Crystal  Space group  Functional  Transverse contraction ratio
RhSbV  F-43m  ML-DFT (r2SCAN)  0.357
Ag2BaRbS4  I-42m  ML-DFT (r2SCAN)  0.309
Ga5MnSc  P4/mmm  ML-DFT (r2SCAN)  0.254
Ba2Sb6Si  R-3m  ML-DFT (r2SCAN)  0.321